# Values estimated by a neural network for known or invented materials (not first-principles results)

Zn2V2O7 (C2/c) | ML-r2SCANh | mass density 4.0 g cm⁻³